Surrogate-model predictions

According to ML-r2SCAN+rVV10, P4/nmm SnO(001) on I4/mmm Cs2HgO2(001) has a work of separation W_sep of 0.2 J m⁻².

According to ML-r2SCAN+rVV10, the CrB-type tantalum monoboride (010)/bcc tungsten(100) interface has a work of separation W_sep of 8.7 J m⁻².

At the ML-r2SCAN+rVV10 level, the hexagonal Hf5Al3N(0001)/hexagonal Pt2B(0001) interface shows a work of separation W_sep of 4.82 J m⁻².

According to ML-r2SCAN+rVV10, the fcc palladium(100)/tetragonal CuAu(001) interface has a work of separation W_sep of 3.96 J m⁻².

According to ML-r2SCAN+rVV10, the tetragonal titanium trialuminide (001)/defect chalcopyrite zinc aluminum selenide (100) interface (remark: this method failed a lab check: work of separation) has a work of separation W_sep of 1.34 J m⁻².

According to ML-r2SCAN+rVV10, vanadium(110) in contact with lanthanum aluminate (10−10) (remark: this method failed a lab check: a work of adhesion's change between two substrates) has a work of separation W_sep of 2.01 J m⁻².

According to ML-r2SCAN+rVV10, the tetragonal tungsten disilicide (101)/orthorhombic iridium monosilicide (011) interface has a work of separation W_sep of 3.05 J m⁻².

At the ML-r2SCAN+rVV10 level, the rhombohedral RbNdS2(0001)/hexagonal SrAgP(10-12) interface shows a work of separation W_sep of 0.34 J m⁻².

According to ML-r2SCAN+rVV10, potassium(110) in contact with PdCoO2(01−12) (remark: this method has passed no lab check, and failed one on pairs that react) has a work of separation W_sep of 1.16 J m⁻².

According to ML-r2SCAN+rVV10, the hexagonal nickel antimonide (10-11)/hexagonal Zr5Al3C(10-10) interface has a work of separation W_sep of 2.98 J m⁻².

At the ML-r2SCAN+rVV10 level, the cubic HfRu(111)/fcc platinum(111) interface shows a work of separation W_sep of 4.64 J m⁻².

According to ML-r2SCAN+rVV10, the rhombohedral Ba2NF(01-12)/trigonal neodymium oxyselenide (0001) interface has a work of separation W_sep of 0.47 J m⁻².

According to ML-r2SCAN+rVV10, the cubic actinium dihydride (111)/hcp erbium(0001) interface has a work of separation W_sep of 1.72 J m⁻².

According to ML-r2SCAN+rVV10, I4/m Ti4O5(100) on P63/mmc ScTe(10-10) has a work of separation W_sep of 1.1 J m⁻².

According to ML-r2SCAN+rVV10, the cubic tetrairon nitride (111)/cubic MgPd(111) interface has a work of separation W_sep of 2.96 J m⁻².

According to ML-r2SCAN+rVV10, Pm-3m TmAu(100) on Fd-3m MgCu2(111) has a work of separation W_sep of 2.85 J m⁻².

At the ML-r2SCAN+rVV10 level, the antifluorite sodium telluride (110)/zircon-type hafnium silicate (101) interface shows a work of separation W_sep of 1.1 J m⁻².

At the ML-r2SCAN+rVV10 level, Fd-3m Fe3O4(100) on Fd-3m ZnGa2O4(100) (remark: this method failed a lab check: work of separation) shows a work of separation W_sep of 2.44 J m⁻².

At the ML-r2SCAN+rVV10 level, the fcc copper(111)/monoclinic yttrium orthosilicate (20-1) interface (remark: this method failed a lab check: work of separation) shows a work of separation W_sep of 0.98 J m⁻².

At the ML-r2SCAN+rVV10 level, the MAX-phase Zr2InN(0001)/orthorhombic Y3Ge5(001) interface shows a work of separation W_sep of 3.61 J m⁻².

According to ML-r2SCAN+rVV10, the cubic zirconium nitride (100)/orthorhombic Ag3Sn(001) interface has a work of separation W_sep of 1.48 J m⁻².

At the ML-r2SCAN+rVV10 level, the cubic HfW2(100)/hexagonal AuSn(10-10) interface shows a work of separation W_sep of 3.54 J m⁻².

According to ML-r2SCAN+rVV10, Al3Sc(111) on NbB(111) (CrB structure) (remark: this method has passed no lab check, and failed one on pairs that react) has a work of separation W_sep of 3.3 J m⁻².

According to ML-r2SCAN+rVV10, Pnma YScO3(001) on R-3m KLaTe2(11-20) has a work of separation W_sep of 0.93 J m⁻².

At the ML-r2SCAN+rVV10 level, the cubic tetrairon nitride (100)/fcc gold(110) interface shows a work of separation W_sep of 3.72 J m⁻².

According to ML-r2SCAN+rVV10, the orthorhombic platinum dioxide (010)/cubic YNiBi(110) interface has a work of separation W_sep of 3.9 J m⁻².

According to ML-r2SCAN+rVV10, Im-3m Fe(110) on I41/amd YSi2(103) has a work of separation W_sep of 3.35 J m⁻².

At the ML-r2SCAN+rVV10 level, Pnma PdGe(111) on Pm-3m LaPb3(110) shows a work of separation W_sep of 1.98 J m⁻².

According to ML-r2SCAN+rVV10, the cubic ScPtSb(110)/cubic MgSe2(110) interface has a work of separation W_sep of 1.77 J m⁻².

At the ML-r2SCAN+rVV10 level, tantalum(110) in contact with Sc-ended scandium diboride (0001) (remark: this method has passed no lab check, and failed one on pairs that react) shows a work of separation W_sep of 3.59 J m⁻².

According to ML-r2SCAN+rVV10, the cubic gallium arsenide (110)/half-Heusler DyNiSb(110) interface has a work of separation W_sep of 1.29 J m⁻².

At the ML-r2SCAN+rVV10 level, the tetragonal Ba2ZrO4(110)/rhombohedral RbErO2(0001) interface shows a work of separation W_sep of 0.23 J m⁻².